| Compound | Symmetry | Method | Remark | Predicted band gap [eV] |
|---|---|---|---|---|
| K14Ni9HgF41 | P4/mmm | ML-HSE06 | - | 0.51 |
| GaCAsO6 | P-31c | ML-HSE06 | - | 4.55 |
| monoclinic MgScAl<sub>3</sub>O<sub>7</sub> | Cc, No. 9 | ML-HSE06 | - | 6.08 |
| Li3MnH6 | Fm-3m | ML-HSE06 | - | 2.04 |
| tetragonal PdMn<sub>7</sub>S<sub>8</sub> | P-4, No. 81 | ML-HSE06 | - | 0.85 |
| MgAs2O6 | P42/mnm | ML-HSE06 | - | 2.88 |
| monoclinic UTiCl<sub>6</sub> | C2/m, No. 12 | ML-HSE06 | - | 1.69 |
| orthorhombic Hf<sub>5</sub>Sc<sub>10</sub>Sn<sub>5</sub>Te<sub>12</sub>Se<sub>18</sub> | Cmcm, No. 63 | ML-HSE06 | - | 0.90 |
| orthorhombic CsAgScTe<sub>3</sub> | Cmc2<sub>1</sub>, No. 36 | ML-HSE06 | - | 0.00 |
| orthorhombic RhGaSb | Pbca, No. 61 | ML-HSE06+D3 | - | 0.00 |
| orthorhombic K<sub>3</sub>Rb<sub>2</sub>EuAg<sub>2</sub>Sb<sub>3</sub> | I222, No. 23 | ML-HSE06 | - | 1.23 |
| orthorhombic RbLaSiO<sub>4</sub> | P2<sub>1</sub>2<sub>1</sub>2<sub>1</sub>, No. 19 | ML-HSE06 | - | 6.51 |
| orthorhombic BaSnGeVN<sub>5</sub> | P2<sub>1</sub>2<sub>1</sub>2<sub>1</sub>, No. 19 | ML-HSE06 | - | 2.95 |
| rhombohedral Fr<sub>2</sub>RbTl<sub>2</sub>Br<sub>5</sub> | R3, No. 146 | ML-HSE06 | - | 4.13 |
| orthorhombic sodium cadmium orthophosphate | Pnma, No. 62 | ML-HSE06 | - | 4.90 |
| hexagonal AgCuGa<sub>2</sub>O<sub>4</sub> | P-6m2, No. 187 | ML-HSE06 | - | 1.60 |
| tetragonal CdZn<sub>2</sub>F<sub>6</sub> | P4<sub>2</sub>/mnm, No. 136 | ML-HSE06 | - | 5.53 |
| triclinic Ta<sub>2</sub>CoIrSn<sub>2</sub> | P-1, No. 2 | ML-HSE06 | - | 1.32 |
| C3H10Br5Hg2N | Cc | ML-HSE06 | - | 3.63 |
| orthorhombic MgHf<sub>3</sub>O | Cmcm, No. 63 | ML-HSE06 | - | 0.00 |
| cubic Li<sub>3</sub>VTe<sub>4</sub> | P-43m, No. 215 | ML-HSE06 | - | 1.63 |
| cubic Nd<sub>2</sub>Pt<sub>2</sub>O<sub>7</sub> | Fd-3m, No. 227 | ML-HSE06 | 4f levels left out | 2.71 |
| Ca3CoMnO6 | C2/c | ML-HSE06 | - | 3.60 |
| Ba2ScWO6 | R-3m | ML-HSE06 | - | 0.73 |
| monoclinic CrMo<sub>3</sub>Au<sub>2</sub>F<sub>21</sub> | C2/c, No. 15 | ML-HSE06 | - | 1.53 |
| triclinic MnNi<sub>2</sub>AgSb<sub>2</sub>S<sub>2</sub>O<sub>14</sub> | P1, No. 1 | ML-HSE06 | - | 1.95 |
| orthorhombic SiAs<sub>4</sub>S<sub>8</sub> | Pbcm, No. 57 | ML-HSE06 | - | 1.93 |
| monoclinic ZrTiRh<sub>2</sub>Sb<sub>2</sub> | Pm, No. 6 | ML-HSE06 | - | 1.45 |
| triclinic C<sub>24</sub>H<sub>20</sub>BrNO<sub>3</sub> | P1, No. 1 | ML-HSE06 | - | 3.68 |
| monoclinic In<sub>3</sub>FeTi<sub>2</sub>Se<sub>10</sub> | Cm, No. 8 | ML-HSE06 | - | 0.71 |
| tetragonal Sr<sub>2</sub>CaSiO<sub>5</sub> | P4/ncc, No. 130 | ML-G0W0 with spin-orbit coupling | - | 6.56 |
| trigonal AgCu<sub>3</sub>Se<sub>2</sub> | P-3m1, No. 164 | ML-DD-r²SCANH with spin-orbit coupling | - | 1.13 |